compound  method  density [g/cm³]
amorphous As37Si9S43Te11  an ML model of a learned potential  3.27